About these data: all values are estimated by a machine-learned model of the named method and are neither calculated nor measured. Some random noise has been added.

Next is a single Sc interstitial and H on the O sublattice in adjacent positions in the wurtzite ZnO lattice, where ML-HSE06 puts the binding energy (separated minus paired, all defects neutral) at 0.4 eV.
With exchange and correlation described by ML-HSE06, the defect binding energy (pair and separate parts all uncharged, positive means bound) for the 1NN complex of substitutional As on the O site with the V_Cu defect in cuprite Cu2O is about 0.7 eV.
Within the ML-HSE06 approximation, the binding energy for Ag substituting for Mo next to an empty S lattice site in MoS2 (P63/mmc) (remark: all defects neutral) takes the value 1.9 eV.
Evaluating the neutral binding energy (referenced to the two isolated neutral defects, positive if pairing is favoured) for Zn substituting for Ce next to one Sc atom in an interstitial position in CeO2 (Fm-3m) with ML-HSE06 gives about 5.4 eV.
The neutral-pair binding energy (positive when the pair is more stable than its separate neutral parts) that ML-HSE06 assigns to Sb substituting for Se and one Mg atom in place of a host W atom in adjacent positions in the monolayer WSe2 lattice is 0.7 eV.
For a system consisting of one Cr atom in place of a host Cu atom and Y at a site normally held by Cu in adjacent positions in the cuprite Cu2O lattice (remark: all defects neutral), the ML-HSE06 defect-pair binding energy is about 1.2 eV.
Checked the ML-HSE06 neutral-pair binding energy (positive when the pair is more stable than its separate neutral parts) for a complex of vanadium at a site normally held by Zn and the Au_i defect at nearest-neighbour separation in wurtzite ZnO and got 0.81 eV.
The ML-HSE06 value of the pairing energy (isolated neutral defects minus neutral pair, positive if bound) for monolayer MoSe2 with an adsorbed N atom sitting right next to one O atom adsorbed on the sheet is about 1.9 eV.
The ML-HSE06 functional places the binding energy (separated minus paired, all defects neutral) for a vacancy on the O sublattice adjacent to S at an interstitial site in bixbyite Sc2O3 at 7.7 eV.
In ML-HSE06, the defect-pair binding energy associated with an extra Co atom between lattice sites directly beside As on the O sublattice in quartz-type GeO2 (remark: all defects neutral) is 3.4 eV.
Evaluating the pair binding strength (energy by which the neutral pair lies below its separate neutral constituents) for one Zr atom in an interstitial position in the first coordination shell of the La-on-Cu substitution in Cu2O with ML-HSE06 gives 1.58 eV.
